A fitted model's guesses for materials that may not exist

Task: estimate the ML-DFT-r2SCAN result for tetragonal CaGe₂IIr in I4̄m2, no. 119.
Answer: shear modulus 23.1 GPa

Q: What does ML-r2SCAN with HSE06's shift give for 49.2Al₂O₃·29.2SiO₂·16.9GeO₂·4.6Y₂O₃ glass (remark: a learned potential made the glass; this method failed a lab check)?
A: The estimated Tauc bandgap Eg is 5.38 eV.

Q: What does ML-DFT-r2SCAN give for triclinic GaMg₇Na₃O₂₀Si₅ in P1̄, no. 2?
A: The static dielectric constant κ is 8.7.

Task: estimate the ML-DFT-HSE06 result for Li incorporated on the Cd sublattice (LiCd) in orthorhombic CdCu₂S₂SiTe₂ in Fmm2, no. 42 (remark: further charges may be stable).
Answer: charge-state transition level (0/-) referenced to the VBM 0.05 eV

Q: What does ML-r2SCAN+rVV10 give for Ga₂₀C₄₅N₃₅ glass (3.125 g/cm3) (remark: a learned potential made the glass)?
A: The formation energy relative to the pure elements is 0.04 eV atom⁻¹.

Q: What does ML-r2SCAN+rVV10 with HSE06 band edges give for tetragonal TiH₂(101) on cubic SrO(100) (remark: this method failed a lab check)?
A: The Schottky barrier Φn is 1.18 eV.

Q: What does ML-r2SCAN+rVV10 give for trigonal Cs₂PtC₂(101̄0)/tetragonal Mn₃Ga(001), lattice match 2 (remark: this method failed a lab check)?
A: The work of separation is 0.41 J/m^2.

Task: estimate the ML-r2SCAN+rVV10 result for rhombohedral thallium silver yttrium telluride TlAgY₂Te₄ in R3̄m, no. 166.
Answer: bulk modulus B 39.5 GPa

Q: What does ML-r2SCAN+rVV10 give for 57.1SiO₂·27.9Al₂O₃·15B₂O₃ glass (remark: a learned potential made the glass)?
A: The formation energy relative to the pure elements is -2.93 eV atom⁻¹.

Task: estimate the ML-r2SCAN+rVV10 result for cubic RuAl(100)/cubic ZnS(110) (remark: this method failed a lab check).
Answer: work of separation 2.83 J/m^2

Q: What does ML-r2SCAN+U give for monoclinic Ca₈CoMn₈O₃₂Si₇ in Cm, no. 8?
A: The mh* is 11.6 m₀.

Task: estimate the ML-DFT (LDA) result for monoclinic BaMg₈Ga₈Rh₃ intermetallic in P2₁/c, no. 14.
Answer: bulk modulus B 73 GPa

Task: estimate the ML-DFT-r2SCAN result for tetragonal barium cadmium silver arsenide Ba₂CdAg₃As₄ in P4̄m2, no. 115.
Answer: free-carrier plasma frequency 4.07 eV

Q: What does an ML model of the study of adsorption in HSE06+D4 (starting from r2SCAN+rVV10's structures) give for the (0 0 1) face of monoclinic MgIrGa₄ intermetallic in Pm, no. 6?
A: The adsorption energy E_ads of CO calculated using HSE06 with the D4 dispersion correction is -0.91 eV.

Task: estimate the ML model of a dielectric-dependent hybrid + spin-orbit coupling result for the β-Al₀.₅In₀.₂₅Ga₁.₂₅O₃/β-AlₓIn₁₋ₓGaO₃ (x = 0.5) heterojunction, strained to β-Al₀.₅Ga₁.₅O₃ (010) (remark: this method failed a lab check).
Answer: conduction band offset (β-Al₀.₅In₀.₅GaO₃ relative to β-Al₀.₅In₀.₂₅Ga₁.₂₅O₃) -0.37 eV

Task: estimate the ML-DFT-r2SCAN result for the (0001) face of rhombohedral H₆Na₂O₆Sn in R3̄, no. 148.
Answer: E_vac − E_VBM 5.54 eV

Q: What does ML-r2SCAN+rVV10 with HSE06 band edges give for monolayer antimonene supported on Bi(011̄2) (remark: this method failed a lab check)?
A: The Schottky barrier Φn is 0.72 eV.

Task: estimate the ML-r2SCAN+U result for orthorhombic rubidium niobium tungsten oxide RbNbW₂O₉ in Cmm2, no. 35.
Answer: effective mass of electrons 0.93 m₀

Q: What does ML-HSE06 + spin-orbit coupling give for the In₀.₁₈₇₅Al₀.₁₂₅Ga₀.₆₈₇₅P/AlₓGa₁₋ₓAs (x = 0.0625) heterojunction, strained to GaAs (001) (remark: this method failed a lab check)?
A: The valence band offset (In₀.₁₈₇₅Al₀.₁₂₅Ga₀.₆₈₇₅P relative to Al₀.₀₆₂₅Ga₀.₉₃₇₅As) is -0.40 eV.

Q: What does ML-r2SCAN+U give for the (0 0 1) face of triclinic AlHg₂LiO₈Zn₄ in P1, no. 1?
A: The E_vac − E_VBM is 6.14 eV.

Q: What does ML-r2SCAN+rVV10 give for the (101̄4) face of rhombohedral Fe₈In₆Ni₂Rb₃Tl₆ in R3, no. 146?
A: The work function is 3.26 eV.

Q: What does ML-DFT-r2SCAN give for rhombohedral Y₄PdGa₁₂ intermetallic in R3m, no. 160?
A: The shear modulus is 47.6 GPa.

Task: estimate the ML-DFT-r2SCAN result for orthorhombic OSeZr₃ in Cmcm, no. 63.
Answer: formation energy from the elements -1.73 eV atom⁻¹

Q: What does ML-DFT-r2SCAN give for a dilute Ag impurity in Pt?
A: The E_sol relative to the pure solute element is 0.06 eV.

Q: What does ML-r2SCAN+U give for monoclinic calcium lead oxide CaPb₄O₈ in C2/m, no. 12?
A: The estimated bandgap energy is 0.88 eV.

Q: What does ML-DFT-r2SCAN give for a neutral N vacancy (VN) in trigonal titanium tin nitride Ti₂Sn₂N in P3̄m1, no. 164 (N-rich)?
A: The formation energy is 3.53 eV.

Task: estimate the ML-DFT-r2SCAN result for KV4O10F in Cm.
Answer: mh* 5.9 m₀

Task: estimate the ML-DFT-r2SCAN result for cubic Mo₆GaSr intermetallic in Pm3̄, no. 200.
Answer: formation energy from the elements 0.14 eV atom⁻¹

Task: estimate the ML-r2SCAN+rVV10 result for triclinic niobium copper sulfide Nb₂CuS₆ in P1, no. 1.
Answer: free-carrier plasma frequency 1.44 eV

Q: What does ML-DFT-r2SCAN give for Ta₂Se on a Si(001) substrate, with interfacial Hf?
A: The interface energy is 0.42 J/m^2.

Q: What does ML-DFT-r2SCAN give for monoclinic Ag₃Fe₃La₆Nb₃Ni₈ in P2₁/m, no. 11?
A: The shear modulus is 27.6 GPa.

Task: estimate the ML-r2SCAN+rVV10 result for a two-layer WAg₂S₄ slab (remark: this method failed a lab check).
Answer: work of separation 0.235 J/m^2